Estimates, from a fitted model

# ML-estimated linear coefficient of thermal expansion [10⁻⁶ K⁻¹]; ML-estimated Debye temperature θ_D [K]; ML-estimated melting point [K]; ML-estimated room-temperature thermal conductivity [W/(m K)]
OSeRe [Pnma, orthorhombic] = 8.0, 330, 1656, 10.8
TlMnBr3 = 25.3, 130, 739, 0.56
Ag0.78Sb0.22 = 23.2, 180, 860, 31.5
TbSi2B2 [P4/mbm] = 9.2, 530, 1875, 37.2
MnCrNi2O6 = 9.8, 530, 1559, 4.32
Ni0.2Cu0.8O = 10.8, 380, 1453, 5.5
Ni2N0.2O2.8 = 11.5, 540, 1582, 7.4
Pt0.9Rh0.1 = 9.1, 240, 1879, 52
Si1.63FeSn0.7 = 11.0, 490, 1258, 8.1
Mg3Bi = 20.9, 240, 885, 10.5
CuLiBF6 = 18.3, 360, 762, 2.46
Al2.01SiO4.43F1.15H0.85 = 7.4, 770, 1466, 6.6
In2TiO5 = 9.5, 480, 1969, 4.37
Te10In6S [P3221, trigonal] = 14.4, 150, 887, 0.62
TbAl13 = 17.3, 440, 1065, 45.3
YCuSe2 = 11.9, 230, 1467, 1.47